Estimates from a network trained on simulations for possibly hypothetical materials (not calculations).

ML-r²SCAN+rVV10 and r²SCAN run on Ag₂In₂SrTe₄S₂ (No. 2) finished: conduction-band polaron binding energy = 18 meV
ML-DFT-r2SCAN run on Ga₆Ca₄O₁₂Te (No. 217) finished: conduction-band polaron binding energy = 99 meV
ML-DFT-r2SCAN run on SnCuMgGdHO₅ (No. 63) finished: conduction-band polaron binding energy = 168 meV
ML-DFT-r2SCAN run on tristrontium silicate (No. 160) finished: conduction-band polaron binding energy = 150 meV
ML-DFT-r2SCAN run on Bi₂Ba₃SeO₉ (No. 165) finished: conduction-band polaron binding energy = 107 meV
ML-DFT-r2SCAN run on CoZnON (No. 129) finished: conduction-band polaron binding energy = 82 meV
ML-r²SCAN+rVV10 and r²SCAN run on HgCdTeSe (No. 24) finished: conduction-band polaron binding energy = 1 meV
ML-DFT-r2SCAN run on BaCoPO₄ (No. 159) finished: conduction-band polaron binding energy = 259 meV
ML-r²SCAN+rVV10 and r²SCAN run on Hg8Se7S (P-1) finished: conduction-band polaron binding energy = 4 meV
ML-r²SCAN+rVV10 and r²SCAN run on Ga₂SrTe₄ (No. 58) finished: conduction-band polaron binding energy = 9 meV
ML-r²SCAN+rVV10 and r²SCAN run on MgSe₂O₆F₂ (No. 147) finished: conduction-band polaron binding energy = 158 meV
ML-DFT-r2SCAN run on lanthanum oxysulfate (No. 15) finished: conduction-band polaron binding energy = 265 meV
ML-DFT-r2SCAN run on ordered In₀.₅Al₀.₅F₃ (No. 148) finished: conduction-band polaron binding energy = 214 meV
ML-DFT-r2SCAN run on Sn₂ZnTl₃Er₃BaO₁₄ (No. 173) finished: conduction-band polaron binding energy = 134 meV
ML-DFT-r2SCAN run on ZnK₂Si₂O₆ (No. 20) finished: conduction-band polaron binding energy = 156 meV
ML-DFT-r2SCAN run on Cu₂Y₂O₂TeSe (No. 99) finished: conduction-band polaron binding energy = 37 meV
ML-DFT-r2SCAN run on Sn₃Sr₄O₁₀ (No. 64) finished: conduction-band polaron binding energy = 120 meV
ML-DFT-r2SCAN run on Pr₄MnO₇ (No. 31) finished: conduction-band polaron binding energy = 148 meV
ML-DFT-r2SCAN run on DyNaTe₂ (No. 166) finished: conduction-band polaron binding energy = 31 meV
ML-r²SCAN+rVV10 and r²SCAN run on ZnCdTeSe (No. 9) finished: conduction-band polaron binding energy = 7 meV
ML-DFT-r2SCAN run on Mo₂CaTlO₈ (No. 2) finished: conduction-band polaron binding energy = 242 meV
ML-DFT-r2SCAN run on V₂SrP₂S₄Br₄ (No. 62) finished: conduction-band polaron binding energy = 106 meV
ML-DFT-r2SCAN run on SnSrO₂ (No. 14) finished: conduction-band polaron binding energy = 84 meV
ML-DFT-r2SCAN run on RaOHBr (No. 62) finished: conduction-band polaron binding energy = 83 meV